crystal	symmetry	functional	interband ε2 (1 eV)
orthorhombic Sr3YZn4 intermetallic	Cmmm	ML-r²SCAN+rVV10	23.2
rhombohedral Sr4Rh2CuGa intermetallic	R-3m	ML-r²SCAN+rVV10	16.8
hexagonal Zr7V10Ge2C15	P63/mmc	ML-r²SCAN	39.0
CoRuAs6	C2/m	ML-r²SCAN	7.0
orthorhombic La2RhIrZn4 intermetallic	Amm2	ML-r²SCAN	27.9
triclinic Sr4Y5P2SN4	P1	ML-r²SCAN	4.45
triclinic Sr2ZnIn20Ag8Pt3	P1	ML-r²SCAN	59
trigonal vanadium tungsten phosphide (VWP2)	P-3m1	ML-r²SCAN	33.5
monoclinic La8AsCr3Se4	Cm	ML-r²SCAN+rVV10	20.0
CaAl2Si2	P4/nmm	ML-r²SCAN	8.2
Sc5AgPd3Rh	P1	ML-r²SCAN	17.8
monoclinic gold platinum germanide (AuPt3Ge4)	Pm	ML-r²SCAN	31.3
tetragonal HfTiZnIn intermetallic	P4mm	ML-r²SCAN	32.4
orthorhombic calcium iridium silicide (CaIr3Si2)	Imma	ML-r²SCAN	21.1
rhombohedral tantalum gold telluride (Ta2AuTe)	R3m	ML-r²SCAN	22.4
tetragonal magnesium hafnium nitride (MgHf3N4)	I4/mmm	ML-r²SCAN	4.87
orthorhombic ScRuRhCa intermetallic	Fmmm	ML-r²SCAN	29.3
orthorhombic lanthanum terbium phosphide (La2Tb3P)	Fmmm	ML-r²SCAN	41.5
Y3Zn10GaPt2Au	P4mm	ML-r²SCAN	37.6
rhombohedral scandium lead lithium selenide (Sc8Pb3Li4Se)	R-3m	ML-r²SCAN+rVV10	19.3
monoclinic Pd6AgBi2 intermetallic	C2/m	ML-r²SCAN	37.8
tetragonal Mg3In4Sn2P2Pt7	I4/mmm	ML-r²SCAN	35.1
Mg5Ag	Cm	ML-r²SCAN	59
orthorhombic scandium niobium carbide (ScNbC)	Pmmn	ML-r²SCAN	30.0
orthorhombic La2P4YAu	Amm2	ML-r²SCAN	9.6
hexagonal neodymium chromium carbide (NdCrC2)	P63/mmc	ML-r²SCAN	20.5
monoclinic rhodium gallium boride (Rh8Ga2B)	C2/m	ML-r²SCAN	68
tetragonal Mg3CrAu4 intermetallic	P4/mmm	ML-r²SCAN	43.0
monoclinic calcium niobium nitride (Ca5NbN6)	C2/m	ML-r²SCAN	4.94
tetragonal Sr2Ir3AgSn4 intermetallic	P-4m2	ML-r²SCAN	37.4
monoclinic Pd2Pt2Ga2Au intermetallic	C2/m	ML-r²SCAN	28.9
rhombohedral rubidium uranium telluride (RbUTe2)	R-3m	ML-r²SCAN+rVV10	3.23